Machine-learning estimates, not calculations

[ML-estimated DFT (r2SCAN)] C1 Si1 [F-43m], diffusion of Si-site H via Si vacancies, 3C, q = +1: migration barrier = 4.23 eV